Machine-learning estimates, not calculations

Q: What does surrogate r2SCAN+rVV10 give for tetragonal Bi2O2Se(112) on orthorhombic CaBr2(100)?
A: The separation work is 0.2 J m-2.

Task: estimate the surrogate r2SCAN+rVV10 result for cubic K2O(111) on trigonal SrGeTeO6(11-22).
Answer: separation work 0.8 J m-2

Task: estimate the surrogate r2SCAN+rVV10 result for cubic ZrN(100) on cubic PdCu3(100).
Answer: separation work 2.5 J m-2

Q: What does surrogate r2SCAN+rVV10 give for bcc Nb(110) on monoclinic Ir4Si5(001)?
A: The separation work is 4.2 J m-2.

Q: What does surrogate r2SCAN+rVV10 give for rhombohedral SrNiF6(11-20) on orthorhombic SrGa2Te4(110)?
A: The separation work is 1.1 J m-2.

Q: What does surrogate r2SCAN+rVV10 give for tetragonal Ba2ZrO4(001) on tetragonal MgSiAs2(101)?
A: The separation work is 0.7 J m-2.

Q: What does surrogate r2SCAN+rVV10 give for cubic HfN(100) on orthorhombic BiF3(010) (remark: this method failed a lab check: work of separation)?
A: The separation work is 2.5 J m-2.

Q: What does surrogate r2SCAN+rVV10 give for I41/a CaWO4(001) on Fd-3m C(110)?
A: The separation work is 1.3 J m-2.

Task: estimate the surrogate r2SCAN+rVV10 result for orthorhombic PtO2(010) on rhombohedral La2GeI2(0001).
Answer: separation work 0.3 J m-2

Q: What does surrogate r2SCAN+rVV10 give for monoclinic BiSe2(100) on cubic RbBr(110)?
A: The separation work is 0.4 J m-2.

Q: What does surrogate r2SCAN+rVV10 give for CuAu(101) on top of Ta2C(01−12) (remark: this method has passed no lab check, and failed one on pairs that react)?
A: The ideal work of separation (W_sep) is 3.3 J m-2.

Q: What does surrogate r2SCAN+rVV10 give for fluorite-type HgF2(100) on monoclinic Sb2AsS2(20-1)?
A: The separation work is 0.7 J m-2.

Task: estimate the surrogate r2SCAN+rVV10 result for orthorhombic Pd7Se4(010) on L12 NbIr3(100).
Answer: separation work 4 J m-2

Task: estimate the surrogate r2SCAN+rVV10 result for orthorhombic K2PtS2(001) on orthorhombic BaBr2(100).
Answer: separation work 0.3 J m-2

Q: What does surrogate r2SCAN+rVV10 give for tetragonal Ni3P(110) on cubic V3Sb(110)?
A: The separation work is 4.7 J m-2.

Q: What does surrogate r2SCAN+rVV10 give for Pt(001) on top of C49-structured TiSi2(111) (remark: this method has passed no lab check, and failed one on pairs that react)?
A: The ideal work of separation (W_sep) is 4.6 J m-2.

Q: What does surrogate r2SCAN+rVV10 give for Pm-3m BaSnO3(100) on Fm-3m CaS(100)?
A: The separation work is 1.9 J m-2.

Task: estimate the surrogate r2SCAN+rVV10 result for I4/mmm Gd2BiO2(101) on Fm-3m Au(111).
Answer: separation work 1.2 J m-2

Q: What does surrogate r2SCAN+rVV10 give for tetragonal Cr5B3(101) on cubic ZnS(100) (remark: this method failed a lab check: work of separation)?
A: The separation work is 2.7 J m-2.

Task: estimate the surrogate r2SCAN+rVV10 result for cubic NiMnSb(100) on fcc Co(111).
Answer: separation work 3.6 J m-2

Q: What does surrogate r2SCAN+rVV10 give for monoclinic Ni5Ge3(100) on cubic C(111) (remark: this method failed a lab check: work of separation)?
A: The separation work is 4.6 J m-2.

Q: What does surrogate r2SCAN+rVV10 give for hexagonal InGaO3(10-12) on chalcopyrite MgGeAs2(110)?
A: The separation work is 1.4 J m-2.

Task: estimate the surrogate r2SCAN+rVV10 result for η′-Cu6Sn5(100) on cubic LaPb3(100).
Answer: separation work 1.5 J m-2

Task: estimate the surrogate r2SCAN+rVV10 result for AgMg(110) on top of S-terminated Ti2SC(0001) (remark: this method has passed no lab check, and failed one on pairs that react).
Answer: ideal work of separation (W_sep) 1.8 J m-2